{"compound": "Mg2SnI6", "space_group": "P-31m", "system": "at T = 300 K", "method": "ML-r2SCAN+rVV10", "heat-capacity-weighted mean anharmonic linewidth relative to frequency (%)": 4.34}
{"compound": "Mg2VSe4", "space_group": "P21/m", "system": "at 300 K", "method": "ML-r2SCAN+rVV10", "heat-capacity-weighted mean anharmonic linewidth relative to frequency (%)": 3.35}
{"compound": "CaMn2V2O8", "space_group": "Amm2", "system": "at T = 300 K", "method": "ML-r2SCAN+U", "heat-capacity-weighted mean anharmonic linewidth relative to frequency (%)": 3.74}
{"compound": "Ga4C2SeS", "space_group": "I-4", "system": "at T = 300 K", "method": "ML-DFT-r2SCAN", "heat-capacity-weighted mean anharmonic linewidth relative to frequency (%)": 0.70}